Estimates only: a machine-learned model predicted what each named method would give, and no value below is a calculation or measurement. Some random noise has been added.

The value we adopt for the ML-r²SCAN interfacial segregation energy of a single iron interstitial at an interface site in the Mo3Ga/Si(100) stack (remark: an idealized interface) is -2.84 eV.
We report the ML-r²SCAN interface segregation energy (lowest-energy interface site minus semiconductor bulk site) for the GdSi (FeB type)/Si(110) interface with the molybdenum interstitial (remark: an idealized interface) as about -2.8 eV.
The ML-r²SCAN segregation energy (minimum dopant energy over interface sites minus its energy within the semiconductor) for the Sc_i defect located at the Si(110)/ZrSi (FeB type) boundary (remark: an idealized interface) is -1.04 eV.
The ML-r²SCAN functional places the bulk-to-interface transfer energy (dopant energy at the best interface site minus that in the semiconductor) for substitutional indium at the interface of TiCu2Al on Si(111) (remark: an idealized interface) at -1.5 eV.
The ML-r²SCAN segregation energy (energy change on moving the dopant from inside the semiconductor to its most stable interface site) for one antimony atom in place of a host Si atom at the boundary between Si(111) and a film of Cr (remark: an idealized interface) is -1.0 eV.
When bismuth occupying one Si site at the interface of Si(100) with an overlayer of YPd3 (relaxed from COD 1522384) (remark: an idealized interface) is treated with ML-r²SCAN, the segregation energy per atom (most stable interface position minus a position inside the semiconductor) is -1.3 eV.
If ML-r²SCAN is used for tin on a host lattice site at the buried interface of Be-covered Si(110) (remark: an idealized interface), the resulting dopant segregation energy (best interface site relative to the semiconductor interior, negative if the interface is preferred) is about -0.1 eV.
The ML-r²SCAN number for the energy of segregation (dopant at the optimal interface site minus dopant in the semiconductor) of the sulfur-on-Ge substitution at the buried interface of Sc-covered Ge(111) (remark: an idealized interface) is -4.20 eV.
When the RhSi/Ge(100) interface with an interstitial palladium atom (remark: an idealized interface) is treated with ML-r²SCAN, the bulk-to-interface transfer energy (dopant energy at the best interface site minus that in the semiconductor) is -1.9 eV.
